According to ML-r2SCAN meta-GGA, GaZrSi metallic glass (atomic ratio Ga:Zr:Si = 79:17:4) (remark: a learned potential made the glass; the modulus is about 15% above a fully relaxed glass's) has a Young's modulus of 87 GPa. According to ML-r2SCAN meta-GGA, a-Al14.6Zr9.9Ti7.7Bi4.4O63.5 (remark: a learned potential made the glass) has a static dielectric constant of 18.4. According to ML-r2SCAN+rVV10 with HSE06 band edges, P21/m MoTe2(001) on Pnma CaSnO3(001), fit 2 (remark: this method failed a lab check) has an electron barrier of 1.38 eV. According to ML-r2SCAN meta-GGA, a-Ta14.6Si11.5Sc5.7O68.2 (remark: a learned potential made the glass) has a formation energy of -3.05 eV/atom. According to ML-r2SCAN with HSE06 band edges, a tungsten self-interstitial in Fe2W3O12 (space group Pmma) (remark: further charges may be stable) has a transition level above valence band (0/-1) of 3.67 eV. According to ML-r2SCAN+rVV10 with HSE06 band edges, the ML phosphorene/Cr(110) interface (remark: this method failed a lab check) has an electron barrier of 0.63 eV. According to ML-DFT-LDA, Ta3Au2C2 (space group R-3m) has a formation energy of -0.50 eV/atom. At the ML-r2SCAN meta-GGA level, ZrPd9Ga2 (space group P4/mmm) shows a bulk modulus of 176 GPa.